Rough figures, taken from calculations and perturbed at random

{"formula": "monoclinic HfO2", "sg": "P21/c", "case": "Al on Hf's site next to Nb on Hf's site", "xc": "approximate HSE06 hybrid DFT", "double acceptor level (-/2-) above E_v [eV]": 4.61}